At the ML-HSE06 with spin-orbit coupling where it matters, over all directions level, triclinic Fe₁₂BiAs₂Ru₉O₃₆ (space group P1) (carriers: electrons) shows a conduction-band effective mass of 3.6 mₑ.
According to ML-r²SCAN, orthorhombic Ba₁₀Ca₄Zn₆Te₁₅O₅ (space group Cmm2) has a conduction-band effective mass of 0.40 mₑ.
At the ML-r²SCAN+rVV10 level, tetragonal WCrF₆ (space group I4/mmm) shows a conduction-band effective mass of 1.85 mₑ.
At the ML-r²SCAN+rVV10 level, monoclinic Cs₂KInCl₄ (space group P2/m) shows a conduction-band effective mass of 0.70 mₑ.
According to ML-r²SCAN, NaBi2V3O11 (space group Pn-3) has a conduction-band effective mass of 5.3 mₑ.
At the ML-r²SCAN level, BaZn(O2)2 (space group P312) shows a conduction-band effective mass of 1.08 mₑ.
At the ML-r²SCAN level, triclinic strontium orthotellurate (Sr₃TeO₆) (space group P1) shows a conduction-band effective mass of 0.52 mₑ.
According to ML-r²SCAN, CaYNbO5 (space group C2/c) has a conduction-band effective mass of 1.45 mₑ.
According to ML-r²SCAN+U, tetragonal Hf₃MgFe₂CoO₁₁ (space group P4₂/nmc) has a conduction-band effective mass of 14.3 mₑ.
According to ML-r²SCAN, orthorhombic K₃Ca₆TbEr₂O₁₂ (space group Pmn2₁) has a conduction-band effective mass of 0.66 mₑ.
At the ML-HSE06 + spin-orbit coupling level, tetragonal Ca₄P₂Te (space group I4̄2d) shows a conduction-band effective mass of 1.54 mₑ.
At the ML-r²SCAN+rVV10 level, monoclinic Rb₂CdHgTeSe₂ (space group C2/m) shows a conduction-band effective mass of 0.268 mₑ.